Within ML-DFT-HSE06, substitutional N on the O site (NO) in Tl$_4$SiO$_4$ (P$\bar{1}$, triclinic) (remark: further charges may be stable) is found to have a transition level ε(0/1-) measured from the VBM of 0.80 eV.